Surrogate-model predictions (not calculations).

We ran ML-r²SCAN+rVV10 with HSE06 band edges on a V_Te center in Rb₂Ag₂NpTe₄ (space group C2/m) (remark: further charges may be stable) and found that its acceptor ionization energy (1−/0) is 0.84 eV.
When a K_Ba center in Ba₄Te₃F₂ (space group C2/m) is calculated with ML-DD-RSH-CAM (remark: further charges may be stable), the acceptor ionization energy (1−/0) is 0.45 eV.
When a Sb_Ge center in Cu₂ZnGeSe₄ (space group I4̄2m) is calculated with ML-hybrid DFT (HSE06) (remark: further charges may be stable), the acceptor ionization energy (1−/0) is 0.86 eV.
We ran ML-DD-RSH-CAM on O on F's site in Ca5As3F (space group I4/mcm) (remark: further charges may be stable) and found that its acceptor ionization energy (1−/0) is 0.07 eV.
We ran ML-hybrid DFT (HSE06) on a K_Ba center in BaZn₂(PO₄)₂ (space group P2₁/c) (remark: further charges may be stable) and found that its acceptor ionization energy (1−/0) is 0.63 eV.
We ran ML-r²SCAN+rVV10 with HSE06 band edges on P on S's site in NaCuS (space group Pnma) (remark: further charges may be stable) and found that its acceptor ionization energy (1−/0) is 1.33 eV.
We ran ML-hybrid DFT (HSE06) on a Mg_Al center in ordered AgAl₀.₅Ga₀.₅Te₂ (space group P2₁2₁2₁) (remark: further charges may be stable) and found that its acceptor ionization energy (1−/0) is 0.04 eV.
We ran ML-r²SCAN with HSE06 band edges on an Oᵢ center in LuOF (space group R3̄m) (remark: further charges may be stable) and found that its acceptor ionization energy (1−/0) is 2.43 eV.
When an As_Se center in Rb₃GePSe₇ (space group P1̄) is calculated with ML-r²SCAN+rVV10 with HSE06 band edges (remark: further charges may be stable), the acceptor ionization energy (1−/0) is 1.28 eV.
We ran ML-hybrid DFT (HSE06) on a Cu_Zn center in Ca₃Cu₂Zn₂P₄ (space group P3̄m1) (remark: further charges may be stable) and found that its acceptor ionization energy (1−/0) is 0.01 eV.
We ran ML-r²SCAN with HSE06 band edges on a Rb_Hg center in Rb₂HgGe (space group Cmcm) (remark: further charges may be stable) and found that its acceptor ionization energy (1−/0) is 0.53 eV.
When a Mg_Y center in Y₂SSe₂ (space group Immm) is calculated with ML-hybrid DFT (HSE06) (remark: further charges may be stable), the acceptor ionization energy (1−/0) is 0.27 eV.
When F on S's site in InAsS4 (space group I-4) is calculated with ML-r²SCAN+rVV10 with HSE06 band edges (remark: further charges may be stable), the acceptor ionization energy (1−/0) is 1.53 eV.
We ran ML-r²SCAN with HSE06 band edges on a V_Si center in RbKSiS₃ (space group C2/m) (remark: further charges may be stable) and found that its acceptor ionization energy (1−/0) is 2.43 eV.
We ran ML-r²SCAN with HSE06 band edges on P vacancy in Cd2Si2AsP3 (space group C2) (remark: further charges may be stable) and found that its acceptor ionization energy (1−/0) is 0.91 eV.
We ran ML-r²SCAN with HSE06 band edges on a V_Ra center in RaO₂ (space group P3₁21) (remark: further charges may be stable) and found that its acceptor ionization energy (1−/0) is 0.92 eV.